Compound & Space group & System & Theory & Remark & Result \\
\hline
Ba2Sr2AlGa8Pd2Pt & Amm2 & - & ML-DFT (r2SCAN) & - & bulk modulus 55 GPa \\
KCl (110)/Ni (111) interface & - & - & ML-r²SCAN+rVV10 & this method failed a lab check & work of separation 0.53 J/m² \\
Fe (100) contact to ML GaSe & - & - & ML-r²SCAN+rVV10 & - & unrelaxed work of separation 1.81 J/m² \\
Nd3AsSe2 & Immm & (010) surface & an ML model of the study of adsorption in HSE06 (starting from r²SCAN+rVV10's structures) & - & adsorption energy of S by HSE06 -1.05 eV \\
Ti$_{3}$Sb$_{4}$ & C2/m, #12 & - & ML-r²SCAN+rVV10 & - & bulk modulus 85 GPa \\
La$_{7}$S$_{7}$O$_{30}$ & R$\bar{3}$, #148 & (11$\bar{2}$0) facet, from the bulk band edges & ML-hybrid DFT (HSE06) & - & ionization potential 5.34 eV \\
Pb$_{3}$MnTe$_{4}$ & Pm$\bar{3}$m, #221 & - & ML-r²SCAN+rVV10 & - & formation energy -0.46 eV per atom \\
La6Ge3Se2S & C2/m & - & ML-hybrid DFT (HSE06) & - & predicted band gap 0.00 eV \\
In$_{0.1875}$Ga$_{0.8125}$As$_{0.5625}$P$_{0.4375}$/AlP$_{0.375}$As$_{0.625}$ heterostructure grown on GaAs(001) & - & - & ML-HSE06 with spin–orbit coupling & this method failed a lab check & electron barrier from the first layer into the second -0.13 eV \\
NaGaSiTe$_{4}$ & P1, #1 & - & ML-HSEsol & - & predicted band gap 1.87 eV \\
W(110) on CaMoO4(001) (scheelite structure) & - & - & ML-r²SCAN+rVV10 with HSE06 band edges & - & electron barrier 0.67 eV \\
Ba$_{3}$Ir$_{4}$Sn$_{4}$ & I$\bar{4}$3m, #217 & - & ML-PBEsol with spin–orbit coupling & - & resistivity at 300 K 122 μΩ cm \\
RbNaCd$_{3}$S$_{4}$ & Cm, #8 & - & ML-DFT (r2SCAN) & - & electronic permittivity by r2SCAN 4.59 \\
non-crystalline Zn$_{0.44}$Sn$_{0.23}$In$_{0.19}$Al$_{0.14}$O$_{1.4}$ & - & - & ML-r²SCAN+rVV10 & a learned potential made the glass & Young's modulus 112 GPa \\
ZrSiS contact to ML WSi$_{2}$N$_{4}$ & - & - & ML-r²SCAN+rVV10 & - & unrelaxed work of separation 0.32 J/m² \\
amorphous Ge35Si13Se32Te20 & - & - & ML-hybrid DFT (HSE06) & a learned potential made the glass & predicted gap without tail states 1.71 eV \\
In3FeIrCl8 & P-1 & - & ML-r²SCAN+U+rVV10 & - & formation energy -1.01 eV per atom \\
CaMg$_{7}$In$_{7}$GaCu$_{8}$Ni$_{8}$ & P4mm, #99 & - & ML-DFT (r2SCAN) & - & shear modulus 40.1 GPa \\
Ni$_{3}$HfO$_{5}$ & Cc, #9 & - & ML-hybrid DFT (HSE06) & - & predicted band gap 4.17 eV \\
MgScCsCl$_{6}$ & P$\bar{3}$1c, #163 & - & ML-r²SCAN+rVV10 & - & hole mass 8.2 m_e \\
carbon & P6$_{3}$/mmc, #194 & Ag in dilute solid solution & ML-r²SCAN+rVV10 & - & heat of solution from its element 7.61 eV \\
CaNb$_{2}$O$_{6}$ (010) covered by GaSb (110) & - & - & ML-r²SCAN+rVV10 & this method failed a lab check & work of separation 0.44 J/m² \\
Li$_{2}$V$_{2}$Bi$_{10}$CO$_{23}$ & P$\bar{1}$, #2 & - & ML-optB86b-vdW & - & formation energy -1.61 eV per atom \\
ZnFe & Cmme, #67 & - & ML-PBEsol with spin–orbit coupling & - & resistivity at 300 K 14.1 μΩ cm \\
YCu$_{2}$ contact on GaP (110) & - & - & ML-DFT (r2SCAN) & - & interface energy -0.81 J/m² \\
Li$_{4}$V$_{3}$NbO$_{12}$ & R3, #146 & H in an interstitial position (H$_\text{i}$) & ML-hybrid DFT (HSE06) & further charges may be stable & transition level above valence band (0/-1) 4.03 eV \\
amorphous Fe59B29Y12 & - & - & ML-DFT (r2SCAN) & a learned potential made the glass; the modulus is about 15% above a fully relaxed glass's & Young's modulus 141 GPa \\
non-crystalline Se$_{0.48}$As$_{0.22}$Te$_{0.13}$Sb$_{0.09}$Ge$_{0.08}$ & - & - & ML-r²SCAN+D3 & a learned potential made the glass & formation energy -0.06 eV/atom \\
scandium pyrogermanate & C2/m, #12 & - & ML-DFT (r2SCAN) & - & static dielectric constant 12.0 \\
CoRuAl2 & Fm-3m & (110) surface & ML-RPBE & - & adsorption energy of CH3 by RPBE 0.65 eV \\
non-crystalline S$_{0.43}$Si$_{0.39}$Te$_{0.1}$Ge$_{0.08}$ & - & - & ML-r²SCAN+D3 & a learned potential made the glass & predicted gap without tail states 1.99 eV \\
MgCdSe$_{2}$ & R3m, #160 & - & ML-r²SCAN and r²SCAN+rVV10 & - & electronic permittivity 5.23 \\